# Output of a DFT surrogate (not simulated directly)

formula & symmetry & functional & optical reflectivity R at 450 nm [%] \\
\hline
Mg$_{4}$Ga$_{3}$Bi$_{2}$ & #2 & ML-r2SCAN+rVV10 & 71.3 \\
Al$_{17}$Si$_{3}$Ir$_{10}$Os$_{3}$ & #2 & ML-r2SCAN meta-GGA & 41.0 \\
Y$_{2}$Ga$_{2}$SnSi & #38 & ML-r2SCAN meta-GGA & 57.2 \\
BaYIn2Pt2 & P63mc & ML-r2SCAN meta-GGA & 40.8 \\
Y$_{3}$AlPt$_{2}$In$_{3}$ & #189 & ML-r2SCAN meta-GGA & 49.9 \\
Hg$_{3}$Sn$_{5}$ & #194 & ML-r2SCAN meta-GGA & 81.4 \\
RhIr$_{5}$In$_{6}$ & #65 & ML-r2SCAN meta-GGA & 42.9 \\
CoCuGa$_{2}$ & #225 & ML-r2SCAN meta-GGA & 50.0 \\
Ca3Hf4Ti5Fe7Ag2 & C2/m & ML-r2SCAN meta-GGA & 51.0 \\
La$_{2}$ScRh$_{4}$As$_{3}$ & #115 & ML-r2SCAN meta-GGA & 46.4 \\
Zr$_{4}$GaSbN$_{2}$ & #187 & ML-r2SCAN meta-GGA & 53.7 \\
PdPtMg$_{2}$ & #160 & ML-r2SCAN meta-GGA & 54.9 \\
La$_{3}$Co$_{7}$Ge$_{4}$ & #12 & ML-r2SCAN meta-GGA & 50.7 \\
LaRhCuSi$_{2}$ & #119 & ML-r2SCAN meta-GGA & 40.8 \\
Sr5MgZn4 & P4/mmm & ML-r2SCAN meta-GGA & 61.7 \\
Ti$_{5}$Zr & #123 & ML-r2SCAN meta-GGA & 50.7 \\